Q: What does ML-r2SCAN with HSE06 band edges give for the ScNi₂Ga/InGaP₂(001) interface (remark: this method failed a lab check)?
A: The n-type Schottky barrier height is 0.54 eV.

Q: What does ML-r2SCAN, quasi-harmonic to first order give for Au₂Zr₃C₂ (R3̄m)?
A: The r2SCAN-calculated average linear thermal expansivity at T = 300 K is 9.1 ×10⁻⁶ K⁻¹.

Task: estimate the ML-r2SCAN+rVV10 result for bilayer CoBr (remark: this method failed a lab check).
Answer: separation work 0.247 J m-2

Q: What does ML-r2SCAN+rVV10 with HSE06 band edges give for Hf-site Nb (NbHf) in Sn₂Hf₄Se₉O₃ (I4/mmm) (in the growth regime where the defect forms most readily) (remark: further charges may be stable)?
A: The energy of defect formation with the Fermi level at the gap centre is 1.00 eV.

Task: estimate the ML-r2SCAN with HSE06 band edges result for TiPt8 on 3C-SiC(001) (remark: this method failed a lab check).
Answer: n-type Schottky barrier height 0.73 eV

Q: What does ML-r2SCAN+rVV10 give for Hg₂AgGaCa₂Sb₄Te₁₂ (Cm)?
A: The estimated electronic band gap is 0.34 eV.

Task: estimate the ML-r2SCAN result for the (112) surface of Ti3CrC (P-4m2).
Answer: E_vac − EF 3.58 eV

Task: estimate the ML-r2SCAN result for the Ir₃Co₄(101̄1) surface (R3̄m).
Answer: E_vac − EF 4.87 eV

Task: estimate the ML-r2SCAN result for AlZn₆Y₂ (P3̄m1).
Answer: shear modulus 30.7 GPa

Q: What does ML-r2SCAN+D3 give for amorphous Si21As23S26Se30 (remark: a learned potential made the glass)?
A: The E_form is -0.31 eV per atom.

Task: estimate the ML-r2SCAN with HSE06's shift result for Si₀.₅₃Zr₀.₃₆Ta₀.₁₁O₂.₀₆ glass (remark: a learned potential made the glass; this method failed a lab check).
Answer: estimated optical band gap Eg from the Tauc plot 5.44 eV

Task: estimate the ML-r2SCAN+rVV10 result for Rb2ZnBr3Cl (P21/m).
Answer: conduction-band effective mass 0.40 m_0